Machine-learning estimates, not calculations

Formula	Functional	Remark	Work of separation [J/m2]
Pm-3m NdHg(110) deposited on Fm-3m Ag(111)	ML-predicted r2SCAN+rVV10	-	1.85
I4/mmm Hf3Te2(001) deposited on I4mm Pb2ZrTiO6(110) [perovskite (100)]	ML-predicted r2SCAN+rVV10	this method failed a lab check: work of separation	0.43
Pm-3n Cr3Si(110) deposited on P2_12_12_1 KAs(001)	ML-predicted r2SCAN+rVV10	this method failed a lab check: work of separation	1.7
Fm-3m HoTe(100) deposited on P4_2/mnm MgH2(110)	ML-predicted r2SCAN+rVV10	this method failed a lab check: work of separation	0.75
Pnma IrSi(010) deposited on R-3m As(0001)	ML-predicted r2SCAN+rVV10	-	1.64
I4/mmm TiGa3(101) deposited on C2/m Nb2Se(100)	ML-predicted r2SCAN+rVV10	-	1.98
Pm-3m YPt3(110) deposited on Cmcm BaCu4S3(011)	ML-predicted r2SCAN+rVV10	this method failed a lab check: work of separation	2.28
F-43m AlSb(110) deposited on Pna2_1 BiInO3(010)	ML-predicted r2SCAN+rVV10	-	1.62
I4/mmm SrGa4(101) deposited on Cmcm ZrSi2(021)	ML-predicted r2SCAN+rVV10	-	1.77
P6_3/mmc Ru(0001) deposited on F-43m LiZnP(110)	ML-predicted r2SCAN+rVV10	this method failed a lab check: work of separation	2.64
Pm-3m CuAu3(100) deposited on Fm-3m Cu(111)	ML-predicted r2SCAN+rVV10	-	3.06
P-3m1 SnSe2(0001) deposited on Fm-3m K2O(111)	ML-predicted r2SCAN+rVV10	-	0.45
P63/mmc AuSn(10-11) on P42/mnm CoGa3(100)	ML-predicted r2SCAN+rVV10	-	1.8
F-43m BeSe(110) deposited on P4_2/mnm GeO2(110)	ML-predicted r2SCAN+rVV10	-	0.44
Im-3m Ta(110) on Pbcn Mo2C(101)	ML-predicted r2SCAN+rVV10	-	4.97
Pbcn Mo2C(101) deposited on Fm-3m Rb2PtCl6(111)	ML-predicted r2SCAN+rVV10	this method failed a lab check: work of separation	1.44
I4/mcm CoSn2(110) deposited on P6_3/mmc GaS(0001)	ML-predicted r2SCAN+rVV10	this method failed a lab check: work of separation	0.28
Pnma TiSi(001) deposited on Pbam Y4C5(010)	ML-predicted r2SCAN+rVV10	-	3.87
P6_3/mmc PdTe(10-10) deposited on Fm-3m NaF(100)	ML-predicted r2SCAN+rVV10	this method failed a lab check: work of separation	0.2
Fm-3m Cu(111) deposited on Pnma SrGd2O4(100)	ML-predicted r2SCAN+rVV10	this method failed a lab check: work of separation	0.65
I4/mmm HfH2(101) deposited on P4/mmm CoPt(100)	ML-predicted r2SCAN+rVV10	-	3.75
I4/mmm ZrH2(112) deposited on Fm-3m Au(100)	ML-predicted r2SCAN+rVV10	-	2.46
Fd-3m ZrMo2(111) deposited on Fd-3m Si(110)	ML-predicted r2SCAN+rVV10	this method failed a lab check: work of separation	4.28
P6_3/mcm Y5Si3(0001) deposited on P-3m1 SrMg2Sb2(0001)	ML-predicted r2SCAN+rVV10	this method failed a lab check: work of separation	2.13
I-42d AgAlSe2(101) on P63/mmc AgCoO2(10-10)	ML-predicted r2SCAN+rVV10	-	1.18
Pnnm NiSb2(010) deposited on Pm-3n Nb3Au(110)	ML-predicted r2SCAN+rVV10	-	2.9
P63/mmc PtSn(10-10) on I4/mmm Mn3Ga(001)	ML-predicted r2SCAN+rVV10	-	2.43
P4_2/mnm IrO2(100) deposited on Pnma Pt2Ge3(100)	ML-predicted r2SCAN+rVV10	-	2.71
Fm-3m Co(100) deposited on Pa-3 CuS2(100)	ML-predicted r2SCAN+rVV10	-	3
C2/m Lu2Si2O7(010) on Pn-3m Ag2O(110)	ML-predicted r2SCAN+rVV10	-	1.85
Fm-3m Co2MnSi(211) on P63mc ZnO(10-10)	ML-predicted r2SCAN+rVV10	this method failed a lab check: work of separation	1.72
Fm-3m SnTe(111) deposited on R-3m KLuS2(10-14)	ML-predicted r2SCAN+rVV10	-	0.38